# Neural-network predictions for materials that may not exist

Ni10H12Cu2K10O2 (P2_1/c) by ML-r2SCAN+rVV10 shifted to the HSE06 gap => birefringence at a wavelength of 589 nm 0.53
InNa3Ba4I4O17 (P6_3mc) by ML-r2SCAN+rVV10 shifted to the HSE06 gap => birefringence at a wavelength of 589 nm 0.056
BiNaGe2O6 (C2/c) by ML-r2SCAN shifted to the HSE06 gap + spin-orbit coupling => birefringence at a wavelength of 589 nm 0.058
Ag3V2O8 (P2_1/c) by ML-r2SCAN shifted to the HSE06 gap => birefringence at a wavelength of 589 nm 1.26
AgPo2SbTe5 (P-1) by ML-r2SCAN+rVV10 shifted to the HSE06 gap => birefringence at a wavelength of 589 nm 1.12
MoBaF6 (R-3) by ML-r2SCAN shifted to the HSE06 gap => birefringence at a wavelength of 589 nm 0.028
Lu2PtO4 (lutetium platinum oxide) (Cmce) by ML-r2SCAN shifted to the HSE06 gap => birefringence at a wavelength of 589 nm 0.50
KAlPdSe (potassium aluminum palladium selenide) (I2_12_12_1) by ML-r2SCAN shifted to the HSE06 gap => birefringence at a wavelength of 589 nm 0.90
C10H18O4Sn2 (P-1) by ML-r2SCAN+rVV10 shifted to the HSE06 gap => birefringence at a wavelength of 589 nm 0.143
AlBa2K3Te4S (C2/m) by ML-r2SCAN+rVV10 shifted to the HSE06 gap => birefringence at a wavelength of 589 nm 0.063
K2CeO3 (potassium cerium oxide) (C2/m) by ML-r2SCAN+rVV10 shifted to the HSE06 gap => birefringence at a wavelength of 589 nm 0.132
C5H7O2Tl (Iba2) by ML-r2SCAN+rVV10 shifted to the HSE06 gap => birefringence at a wavelength of 589 nm 0.112